At the ML-DFT (PBEsol) level, Ta14Al3Ru2C7 in P63/mmc shows a bulk modulus of 244 GPa. At the ML-r2SCAN meta-GGA level, BaSr3In8Ag8(001) surface in Pmmm, #47 shows a surface energy of 0.67 J/m². At the ML-r2SCAN+rVV10 level, glassy Hf81H19 (ρ = 2.140 g/cm³) (remark: a learned potential made the glass) shows a Young's modulus of 96 GPa. At the ML-r2SCAN meta-GGA level, Ta2NO7 in Pm, #6 shows a static dielectric constant of 24.6. At the ML-r2SCAN meta-GGA level, TiGe(112) surface in P4_2/nmc, #137 shows a work function of 4.23 eV. At the ML-r2SCAN+U level, Mg18Al9V4Fe3O42 in C2, #5 shows an electronic permittivity of 3.58. At the ML-HSE06 hybrid DFT level, Cs6AsPAu7F7 in P1, #1 shows a predicted band gap of 1.91 eV. According to ML-r2SCAN+U, MgNbZnSiO6 in R3 has a hole mass of 6.6 m_e. According to ML-r2SCAN meta-GGA, Ca2LaIr6In9 in P6/mmm, #191 has a formation energy of -0.43 eV per atom. According to ML-r2SCAN with hybrid band edges, In2AsP with a TiO1.71N0.19 overlayer (remark: a learned potential made the glass; this method failed a lab check) has an electron barrier of 1.38 eV. At the ML-r2SCAN meta-GGA level, BaMgTe2 in I-42d, #122 shows a predicted band gap of 2.16 eV. According to ML-r2SCAN meta-GGA, Tl3CrTi2S6 in C2/m, #12 has a predicted band gap of 0.00 eV. According to an ML model of a dielectric-dependent hybrid + spin-orbit coupling, the YAlxIn1−xO3 (x = 0.25)/LaLuxY1−xO3 (x = 0.75) heterojunction on NdScO3(001) (remark: this method failed a lab check) has a hole barrier from the first layer into the second of -0.30 eV. At the ML-r2SCAN+rVV10 level, glassy (Sc2O3)0.35(La2O3)0.276(HfO2)0.374 (remark: a learned potential made the glass) shows a formation energy of -3.77 eV/atom. According to ML-r2SCAN+rVV10 with HSE06 band edges, Li on the Cd site in ordered CdTe0.25Se0.75 in P-43m, #215 (remark: further charges may be stable) has a transition level above valence band (0/-1) of 0.10 eV. At the ML-HSE06 hybrid DFT level, Ba2TaFeO6 in R3m, #160 shows an electronic permittivity of 4.78.